Task: estimate the ML-DFT (r2SCAN) result for Ta6CuIr5Pt6Rh6 (space group #38).
Answer: unscreened plasma frequency 3.25 eV

Q: What does ML-hybrid DFT (HSE06) give for the La self-interstitial (La_i) in LaAlTeO6 (space group #1) (remark: further charges may be stable)?
A: The donor level (+/0) above Ev is 4.02 eV.

Q: What does ML-DFT (r2SCAN) give for a single silicon impurity atom in Ir (space group #223)?
A: The ΔH_sol (elemental solute reference) is -0.42 eV.

Q: What does ML-r²SCAN+rVV10 give for CuZn (110) on a C-terminated W2C (110) (ζ-Fe2N structure) substrate (remark: this method failed a lab check)?
A: The interfacial work of separation is 2.49 J/m^2.

Q: What does ML-DFT (r2SCAN) give for Ca4CuSiNi2 (space group #12)?
A: The intrinsic resistivity at 300 K is 23.9 μΩ cm.

Task: estimate the ML-DFT (r2SCAN) result for MnCo2Te7O19 (space group Cm).
Answer: electronic contribution to the dielectric constant 4.60

Task: estimate the ML-r²SCAN with HSE06 band edges result for N replacing O (N_O) in HgCdO2 (space group #166) (remark: further charges may be stable).
Answer: donor level (+/0) above Ev 0.73 eV

Task: estimate the ML-DFT (r2SCAN) result for K3TlCr2O8 (space group #164).
Answer: hole effective mass mh* 3.21 m₀